P3 Rh1 Si3 [P21], (101) surface; ML-r²SCAN; surface energy: 1.3 J/m²
P24 Pd21 Pt3 Zr16 [P4/mmm], (111) surface; ML-r²SCAN; surface energy: 1.3 J/m²